Provenance: each value below was estimated by a machine-learned model emulating the named method, and none was calculated or measured. Some random noise has been added.

For the bulk-to-interface segregation energy for substitutional Zn on the Ge site at the interface that Ge(001) forms with AuCu (remark: an idealized interface), the ML-estimated r2SCAN value is -0.86 eV.
According to ML-estimated r2SCAN, the segregation energy (minimum dopant energy over interface sites minus its energy within the semiconductor) for ErAu on Si(111) with a single Ru interstitial at the interface (remark: an idealized interface) equals -1.0 eV.
The value we adopt for the ML-estimated r2SCAN segregation energy (dopant energy at the best interface site minus that inside the semiconductor) of Te substituting for Ge at the plane of contact between Lu3Si5 (AlB2 type with ordered vacancies) and Ge(110) (remark: an idealized interface) is about -2.7 eV.
For Se on the Si sublattice at an interface site in the Ni2Ge/Si(110) stack (remark: an idealized interface), the ML-estimated r2SCAN segregation energy is -1.8 eV.
This section concerns an interstitial Pt atom at the junction of amorphous HfO2 and Ge(001) (remark: an idealized interface; a learned potential made the glass), whose segregation energy (minimum dopant energy over interface sites minus its energy within the semiconductor) in ML-estimated r2SCAN is -1.0 eV.
Turning to an extra Pd atom between lattice sites in the interfacial region of Er/Si(111) (remark: an idealized interface), the ML-estimated r2SCAN segregation energy per dopant atom amounts to about -2.1 eV.
When an extra H atom between lattice sites at the junction of W (bcc) and Si(110) (remark: an idealized interface) is treated with ML-estimated r2SCAN, the segregation energy (negative when the best interface site is more stable than a site inside the semiconductor) is about -0.92 eV.
We report the ML-estimated r2SCAN segregation energy per dopant atom for substitutional Ga on the Si site at the interface of TiAl (L10) on SiGe(110) (remark: an idealized interface) as -0.6 eV.
Note that the ML-estimated r2SCAN segregation energy per atom (most stable interface position minus a position inside the semiconductor) for an extra Ta atom between lattice sites at the interface of Si(001) with an overlayer of amorphous Al2Ti2O7 (remark: an idealized interface; a learned potential made the glass) is 0.06 eV.
In the ML-estimated r2SCAN description of substitutional Te placed at the WN-on-Si(110) interface (remark: an idealized interface), the interface segregation energy is -1.1 eV.
